However they are worded, all statements below give machine-learned estimates of the named method's results, not calculations or measurements. Some random noise has been added.

We report the ML-predicted r2SCAN meta-GGA dopant segregation energy for an extra boron atom between lattice sites at the plane of contact between Nb$_5$Si$_3$ and SiGe(001) (remark: an idealized interface) as -3.98 eV.
Going by ML-predicted r2SCAN meta-GGA, the segregation energy per atom (most stable interface position minus a position inside the semiconductor) for an extra tantalum atom between lattice sites at the CaGe/Si(001) interface (remark: an idealized interface) should be -0.9 eV.
In the case of the defect in diamond-cubic germanium (Fd-3m) made by adding an interstitial fluorine atom to a complex of one vacancy and four Sb on adjoining lattice sites (remark: all defects neutral), the binding energy of the added interstitial from ML-predicted HSE06 hybrid DFT is 1.01 eV.
Checked the ML-predicted HSE06 hybrid DFT binding energy (positive if they attract) (between neutral defects) for the Co–La complex (Co_i–La_Si) in diamond cubic elemental silicon (Fd-3m, #227) and got 2.2 eV.
The ML-predicted HSE06 hybrid DFT value of the E_bind (energy cost of separating the pair) for neutral defects for the complex formed by the phosphorus vacancy and a sodium interstitial defect in InP is 1.2 eV.
Turning to the platinum-boron pair (Pt<sub>i</sub>–B<sub>Si</sub>) in diamond cubic Si (Fd-3m), the ML-predicted HSE06 hybrid DFT binding energy (energy released on pairing) for neutral pair from neutral constituents amounts to 0.9 eV.
The ML-predicted r2SCAN meta-GGA functional places the work of separation (relaxed separated slabs minus the joined interface, per unit area, with the impurity on its preferred side) for an overlayer of TiAl(101) on NiGe(111) with an amount of phosphorus equivalent to 0.67 ML at the buried interface (remark: not checked against measurements) at 1.24 J m-2.
For the (Ag_B–In_B) defect complex in zinc-blende BAs, the E_b for neutral defects (positive = bound) expected from ML-predicted HSE06 hybrid DFT is 0.1 eV.
The overall binding energy obtained with ML-predicted HSE06 hybrid DFT for the C3NV cluster in diamond cubic elemental silicon (remark: all defects neutral) is 4.7 eV.
Next is a single zirconium interstitial at the SiGe(001) face beneath a layer of Lu (remark: an idealized interface), where ML-predicted r2SCAN meta-GGA puts the energy of segregation (dopant at the optimal interface site minus dopant in the semiconductor) at about -1.3 eV.
The predicted interfacial work of separation for Pt(001) deposited over boron impurities at 6.0e14 cm⁻² on Sr-terminated SrHfO$_3$(101) (remark: this method failed a lab check: a work of adhesion's change between two substrates), using ML-predicted r²SCAN+rVV10, is about 2.81 J m-2.
For the complex formed by vanadium at an interstitial site and Nb at an interstitial site in zincblende Si0.5Ge0.5 (#216, chemically ordered alloy), we find the ML-predicted HSE06 hybrid DFT binding energy (positive if they attract) (between neutral defects) to be about 0.50 eV.
The value we adopt for the ML-predicted r²SCAN+rVV10 work of separation (relaxed separated slabs minus the joined interface, per unit area, with the impurity on its preferred side) of the In(101)/Al-terminated V$_2$AlC(0001) interface after the addition of 7.7 atoms/nm² of chlorine (remark: this method has passed no lab check, and failed one on pairs that react) is about 0.5 J m-2.
For a substitutional vanadium dopant neighboring a substitutional F dopant in silicon, the complex binding energy for neutral pair from neutral constituents (energy cost of separating the pair) expected from ML-predicted HSE06 hybrid DFT is 2.5 eV.
Using ML-predicted r²SCAN+rVV10, we find that the relaxed work of separation (impurity left on the energetically preferred surface) for Tl(0001) bonded to baddeleyite-type ZrO$_2$(-111) with 13.5 chlorine atoms per square nanometre in between (remark: this method failed a lab check: a work of adhesion's change between two substrates) is 0.4 J m-2.
